Crystal  Symmetry  Case  Method  Remark  Transition level ε(0/−) measured from the VBM [eV]
Sr3Ta6Si4O26  P-62m  titanium replacing tantalum (Ti_Ta)  ML-r2SCAN with HSE06 band edges  further charges may be stable  1.3
SrBePF  P4/nmm  lithium replacing strontium (Li_Sr)  ML-DD-RSH-CAM  further charges may be stable  0.2
Lu2ZrTe5  Cmcm  interstitial lutetium (Lu_i)  ML-HSE06 hybrid DFT  further charges may be stable  1.3
SiAsTe3  R-3  nitrogen replacing tellurium (N_Te)  ML-r2SCAN+rVV10 with HSE06 band edges  further charges may be stable  0.0
ZrMoS4  Amm2  S on Zr's site  ML-HSE06 hybrid DFT  further charges may be stable  0.8
Cu2InGaS4  I-4  magnesium replacing indium (Mg_In)  ML-HSE06 hybrid DFT  further charges may be stable  0.1
RhGeCl  Pbca  Ge vacancy  ML-DD-RSH-CAM  further charges may be stable  1.1
PoTeSe  P3m1  tellurium antisite on the selenium site (Te_Se)  ML-HSE06 hybrid DFT  further charges may be stable  0.9